## Rb8SnSb4 [Fd-3m]
ML-r2SCAN+rVV10 and r2SCAN results
Fröhlich coupling constant α for holes: 2.5

## triclinic Bi₃GdO₆ [P1, No. 1]
ML-DFT (r2SCAN) results
Fröhlich coupling constant α for holes: 4

## monoclinic V₂BaO₂H₈ [C2/m, No. 12]
ML-r2SCAN+rVV10 and r2SCAN results
Fröhlich coupling constant α for holes: 7

## triclinic Rb₄Te₃S₃ [P1, No. 1]
ML-DFT (r2SCAN) results
Fröhlich coupling constant α for holes: 3

## triclinic Y₂RaSi₂O₇F₂ [P-1, No. 2]
ML-DFT (r2SCAN) results
Fröhlich coupling constant α for holes: 10

## monoclinic GeTa₂O₆ [Cc, No. 9]
ML-DFT (r2SCAN) results
Fröhlich coupling constant α for holes: 4

## monoclinic Ba₂SrB₂O₆ [C2/m, No. 12]
ML-DFT (r2SCAN) results
Fröhlich coupling constant α for holes: 7

## monoclinic AlGa₂GdO₆ [C2/c, No. 15]
ML-DFT (r2SCAN) results
Fröhlich coupling constant α for holes: 4

## Gd3ScS6 [R-3]
ML-r2SCAN+rVV10 and r2SCAN results
Fröhlich coupling constant α for holes: 1.9

## Ba2SrAl2As4 [P-4]
ML-r2SCAN+rVV10 and r2SCAN results
Fröhlich coupling constant α for holes: 1.1

## tetragonal WIn₂O₆ [P4₂/mnm, No. 136]
ML-DFT (r2SCAN) results
Fröhlich coupling constant α for holes: 3.2

## Ca2C [Fm-3m]
ML-DFT (r2SCAN) results
Fröhlich coupling constant α for holes: 1.8

## monoclinic Sr₅Ba₃₅Se₈S₃₂ [C2/c, No. 15]
ML-r2SCAN+rVV10 and r2SCAN results
Fröhlich coupling constant α for holes: 3

## monoclinic Mg₂Te₂As₃P [C2, No. 5]
ML-DFT (r2SCAN) results
Fröhlich coupling constant α for holes: 0.4

## triclinic C₉H₉N₃O₅ [P-1, No. 2]
ML-DFT (r2SCAN) results
Fröhlich coupling constant α for holes: 6

## monoclinic LiAl₂B₆Mo₃N₁₂ [Cm, No. 8]
ML-DFT (r2SCAN) results
Fröhlich coupling constant α for holes: 0.8

## orthorhombic ZnSr₅N₄ [Pmmn, No. 59]
ML-DFT (r2SCAN) results
Fröhlich coupling constant α for holes: 3.0

## orthorhombic SiB₁₂C₂ [Cmmm, No. 65]
ML-DFT (r2SCAN) results
Fröhlich coupling constant α for holes: 0.28

## orthorhombic TlCl₃ [Pnma, No. 62]
ML-DFT (r2SCAN) results
Fröhlich coupling constant α for holes: 7

## orthorhombic Sn₂Li₂O₃ [Pnma, No. 62]
ML-r2SCAN+rVV10 and r2SCAN results
Fröhlich coupling constant α for holes: 1.7

## cubic IrMnTiGe [F-43m, No. 216]
ML-r2SCAN+rVV10 and r2SCAN results
Fröhlich coupling constant α for holes: 0.25

## monoclinic C₆H₈AgN₃O₂ [P2₁, No. 4]
ML-DFT (r2SCAN) results
Fröhlich coupling constant α for holes: 5

## K4SnS4 [P-421c]
ML-DFT (r2SCAN) results
Fröhlich coupling constant α for holes: 6

## Dy2O2Se [P-3m1]
ML-DFT (r2SCAN) results
Fröhlich coupling constant α for holes: 1.9

## rhombohedral C₃Ir₂Te₃ [R-3, No. 148]
ML-DFT (r2SCAN) results
Fröhlich coupling constant α for holes: 0.19

## orthorhombic CuGdBaTe₂Se [Cmcm, No. 63]
ML-r2SCAN+rVV10 and r2SCAN results
Fröhlich coupling constant α for holes: 1.1

## cubic CaRbH₃ [Fm-3m, No. 225]
ML-DFT (r2SCAN) results
Fröhlich coupling constant α for holes: 4

## cubic Zr₃BaO₄F₆ [Fm-3m, No. 225]
ML-DFT (r2SCAN) results
Fröhlich coupling constant α for holes: 7

## Sc5Nb3Sb2O20 [P21/c]
ML-DFT (r2SCAN) results
Fröhlich coupling constant α for holes: 4

## Cs3CoO3 [Cmcm]
ML-DFT (r2SCAN) results
Fröhlich coupling constant α for holes: 13

## cubic SnK₈Sb₄ [Fd-3m, No. 227]
ML-r2SCAN+rVV10 and r2SCAN results
Fröhlich coupling constant α for holes: 2.4

## monoclinic Nd₆La₄O₁₅ [Cm, No. 8]
ML-DFT (r2SCAN) results
Fröhlich coupling constant α for holes: 5